Learned estimates of DFT results for real and hypothetical materials (not first-principles results).

When GaGe3N5 (C2/m) is calculated with ML-r2SCAN shifted to the HSE06 gap, the refractive index n (λ → ∞) is 2.20.

We ran ML-r2SCAN shifted to the HSE06 gap on Ca(PF6)Cl (R3m) and found that its refractive index n (λ → ∞) is 1.448.

We ran ML-r2SCAN+rVV10 shifted to the HSE06 gap on TiH6N5NaO3 (C2/c) and found that its refractive index n (λ → ∞) is 1.80.

We ran ML-r2SCAN shifted to the HSE06 gap on Mn2FeAsPb2O9 (P-1) and found that its refractive index n (λ → ∞) is 2.26.

We ran ML-r2SCAN shifted to the HSE06 gap on Cd4BeSe5 (I-4) and found that its refractive index n (λ → ∞) is 2.47.

We ran ML-r2SCAN shifted to the HSE06 gap on Ag2C5NH4SCl (Pc) and found that its refractive index n (λ → ∞) is 2.00.

When C10H5BrI2Li2 (P2_1) is calculated with ML-r2SCAN+rVV10 shifted to the HSE06 gap, the refractive index n (λ → ∞) is 1.92.

When Ca5CuO6 (C2/m) is calculated with ML-r2SCAN shifted to the HSE06 gap, the refractive index n (λ → ∞) is 1.88.